Task: estimate the ML-r²SCAN+rVV10 result for MgScInSe₃ [P2₁/m, no. 11].
Answer: hole effective mass along the c axis 0.68 m_e

Task: estimate the ML-DFT-r2SCAN result for silver diphosphide (AgP₂) [Cmce, no. 64].
Answer: hole effective mass along the c axis 0.47 m_e

Task: estimate the ML-r²SCAN+rVV10 result for Cs2BaCdAs2 [Pmc21].
Answer: hole effective mass along the c axis 1.14 m_e

Q: What does ML-DFT-r2SCAN give for LiDy2(CN2)2F3 [C2/c]?
A: The hole effective mass along the c axis is 1.96 m_e.

Task: estimate the ML-r²SCAN+rVV10 result for Na2LiPbCl4 [Fddd].
Answer: hole effective mass along the c axis 1.99 m_e

Q: What does ML-DFT-r2SCAN give for Sr₂Li₂CaO₅ [Immm, no. 71]?
A: The hole effective mass along the c axis is 2.92 m_e.

Q: What does ML-r²SCAN+rVV10 give for RaSn₂Cl₆ [C2/m, no. 12]?
A: The hole effective mass along the c axis is 2.37 m_e.

Q: What does ML-r²SCAN+rVV10 give for K3OsH7 [Fmm2]?
A: The hole effective mass along the c axis is 26.6 m_e.

Task: estimate the ML-r²SCAN+rVV10 result for Cs2AgVS4 [P1].
Answer: hole effective mass along the c axis 4.4 m_e

Task: estimate the ML-r²SCAN+U result for CePuH₆ [P6̄, no. 174].
Answer: hole effective mass along the c axis 7.5 m_e

Q: What does ML-r²SCAN+rVV10 give for indium oxyfluoride (InOF) [Pmmn, no. 59]?
A: The hole effective mass along the c axis is 7.7 m_e.

Q: What does ML-r²SCAN+rVV10 give for Cs₄Hg₃S₅ [R3̄m, no. 166]?
A: The hole effective mass along the c axis is 4.9 m_e.

Q: What does ML-DFT-r2SCAN give for lead orthogermanate (Pb₂GeO₄) [I4/mmm, no. 139]?
A: The hole effective mass along the c axis is 1.29 m_e.

Task: estimate the ML-r²SCAN+rVV10 result for C₁₂H₁₈Br₄ [Cc, no. 9].
Answer: hole effective mass along the c axis 4.5 m_e

Q: What does ML-DFT-r2SCAN give for In(SO₄)(OH) [C2/c, no. 15]?
A: The hole effective mass along the c axis is 1.74 m_e.

Q: What does ML-r²SCAN+U give for Bi₂NiPO₆ [R3, no. 146]?
A: The hole effective mass along the c axis is 3.5 m_e.